Properties predicted by machine learning.

AgBSe2 [#5] by ML-r2SCAN+rVV10 shifted to the HSE06 gap → α_dir(589 nm) 0.1 per μm
Sc2Y2BaGe5O17 [#25] by ML-r2SCAN shifted to the HSE06 gap → α_dir(589 nm) 0.0 per μm
Si9H12LiNO3 [#2] by ML-r2SCAN+rVV10 shifted to the HSE06 gap → α_dir(589 nm) 0.0 per μm
ZnNaRb2Br5 [#140] by ML-r2SCAN+rVV10 shifted to the HSE06 gap → α_dir(589 nm) 0.0 per μm
MoW2O6 [#162] by ML-r2SCAN+U shifted to the HSE06 gap → α_dir(589 nm) 10.6 per μm
Ac2OS2 [#164] by ML-r2SCAN+rVV10 shifted to the HSE06 gap → α_dir(589 nm) 0.0 per μm
AcC2BrO6 [#15] by ML-r2SCAN shifted to the HSE06 gap → α_dir(589 nm) 0.0 per μm
LaInH2Br4 [#187] by ML-r2SCAN+rVV10 shifted to the HSE06 gap → α_dir(589 nm) 0.0 per μm